Learned estimates of DFT results for known or invented materials (not first-principles results)

[ML-r2SCAN+rVV10] HfH30C24S3N8 in P-1: electron band mass = 8.3 m_0
[ML-r2SCAN+rVV10] P63/mmc InSe(0001) on I4122 CdAs2(100), fit 3 (remark: this method failed a lab check): work of separation per unit area = 0.27 J/m^2
[ML-r2SCAN+rVV10] Cs5Y12Bi8Te15 in I-42m, neutral Cs monovacancy (V_{Cs}), Cs-rich limit: E_f = 2.23 eV
[ML-r2SCAN+rVV10] Ca3Al2P4(10-1) in C2/c: surface energy per unit area = 0.81 J/m^2
[ML-RPBE] Mg4PdAl in F-43m, (110) surface: chlorine adsorption energy calculated with the RPBE functional = -2.03 eV
[ML-r²SCAN] MgAu2Ga3(100) in Immm: work function Φ = 4.29 eV
[ML-r2SCAN+rVV10] ruthenium aluminide (100)/potassium telluride (111) junction (remark: this method failed a lab check): work of separation per unit area = 1.13 J/m^2
[ML-r²SCAN] BaCoAgP in P4/nmm: room-temperature resistivity = 27.6 μΩ·cm
[ML-r²SCAN] TeCuIr2 in P-6m2: E_f = 0.20 eV atom⁻¹
[ML-r²SCAN] BaCaLa8S12O2 in P2_1/c: K0 = 64 GPa
[ML-r2SCAN+rVV10] non-crystalline (Ga2O3)0.379(MgO)0.621 (remark: a learned potential made the glass): energy of formation ΔEf = -2.37 eV atom⁻¹
[ML-r2SCAN+U and HSE06] Tl2Co3F8 in C2/m: static dielectric constant κ = 7.7
[ML-r2SCAN with HSE06 band edges] silica (SiO2) in P4_2/mnm, Si monovacancy (V_{Si}), at the chemical potential limit most favorable to the defect (remark: further charges may be stable): midgap formation energy = 3.07 eV
[ML-r2SCAN with HSE06 band edges] Ca2BiSbO6 in C2/m, Bi-on-Ca antisite defect (Bi_{Ca}) (remark: further charges may be stable): (+1/0) level relative to the valence band maximum = 2.68 eV
[ML-r²SCAN] Ca5ZnIn2O9 in Pmc2_1: high-frequency dielectric constant = 3.85
[ML-r2SCAN+rVV10 with HSE06 band edges] Sr3BiN(110) covered by nickel disilicide (110) (remark: this method failed a lab check): φBn = 0.84 eV
[ML-DD-RSH-CAM] Y3Lu5SO11 in Pmn21, O vacancy (remark: further charges may be stable): (0/-1) level relative to the valence band maximum = 5.08 eV
[ML-r²SCAN] Tb2PbSe in R-3m: E_f = -1.39 eV atom⁻¹
[ML-r²SCAN] Sr3Mg12Au4 in C2/m: K0 = 43.5 GPa
[ML-HSE] Cs2Li3Cl5 in C2/m: high-frequency dielectric constant = 2.53
[ML-r²SCAN] BiMg9In15Zn7N32(110) in Cm: surface energy per unit area = 1.26 J/m^2
[ML-r2SCAN+rVV10] CuZn2MnS4 in I-42m: K0 = 78 GPa
[ML-r²SCAN] Si-doped Pd at 600 K: grain boundary segregation free energy = -0.94 eV
[ML-r2SCANh] Sr2ZnO3 in I-4m2: E_f = -2.45 eV atom⁻¹
[ML-r²SCAN] HfZrCo4 in F-43m: K0 = 175 GPa
[ML-r2SCAN, quasi-harmonic to first order] HfB4S6O2 in C2/c: αV/3 at room temperature (r2SCAN) = 8.1 ppm/°C
[ML-r²SCAN] YGa2(10-12) in P6/mmm: work function Φ = 3.71 eV
[ML-r²SCAN] ScCr4Bi7Sb4S24 in Pmc2_1: K0 = 37.4 GPa
[ML-r²SCAN] CsRbTlAlS4 in C2/c: K0 = 19.2 GPa
[ML-r2SCAN, quasi-harmonic to first order] Sr7MgSn8F48 in Fm-3m: αV/3 at room temperature (r2SCAN) = 14.7 ppm/°C
[ML-r²SCAN] ZrFe4Y4 in P42/n: plasma frequency = 1.56 eV
[ML-r2SCAN with HSE06 band edges] BaCa2P3 in P2_1/c, C-for-P substitution (C_{P}), at the chemical potential limit most favorable to the defect (remark: further charges may be stable): midgap formation energy = 3.17 eV